Machine-learning estimates, not calculations

surrogate HSE06 predicts that the complex formed by a Ta atom occupying a Zr lattice site and a Ta atom occupying a Zr lattice site in monoclinic ZrO₂ [P2₁/c, #14] has a binding energy (positive if they attract) (Ta_Zr(0) + Ta_Zr(+1) → Ta_Zr–Ta_Zr(+1)) of 0.11 eV.
estimated HSE06 predicts that the complex formed by a Si atom occupying a Ce lattice site and a Ca atom occupying a Ce lattice site in ceria (CeO₂) [Fm3̄m, #225] has a binding energy (positive if they attract) (Ca_Ce(0) + Si_Ce(0) → Ca_Ce–Si_Ce(0)) of 0.83 eV.
ML-predicted HSE06 predicts that the complex formed by a F atom occupying a C lattice site and a B atom occupying a C lattice site in 4H-SiC has a binding energy (positive if they attract) (Fermi level at the valence band's top) of 0.9 eV.
estimated HSE06 gives the complex formed by an interstitial Cr atom and a Be atom occupying an Al lattice site in corundum (Al₂O₃) a binding energy (positive if they attract) (Be_Al(-1) + Cr_i(+3) → Be_Al–Cr_i(+2)) of 2.43 eV.
ML-predicted HSE06 predicts that O on F's site next to interstitial Ni in CaF2 [Fm-3m] has a binding energy (positive if they attract) (O_F(-1) + Ni_i(0) → O_F–Ni_i(-1)) of 0.57 eV.
estimated HSE06 predicts that the complex formed by a N atom occupying an O lattice site and a C atom occupying an O lattice site in β-Ga₂O₃ has a binding energy (positive if they attract) (Fermi level at the host's own trapped hole's level) of -1.94 eV.
ML-estimated r²SCAN predicts that Co-vacancy-assisted migration of Co-site S in hcp Co has a migration barrier of 0.83 eV.
surrogate HSE06 predicts that In on B's site next to a vacancy of B in h-BN [P63/mmc] has a binding energy (positive if they attract) (In_B(0) + v_B(-2) → In_B–v_B(-2)) of 2.58 eV.